## cubic rubidium cesium bismuth selenide RbCs2BiSe3 (P2_13)
ML-r²SCAN+rVV10 results
Young's modulus: 15.9 GPa

## tetragonal sodium silver zirconium sulfide Na2Ag2ZrS4 (I-42m)
ML-r²SCAN with spin–orbit coupling results
conduction spin splitting: 0.0 meV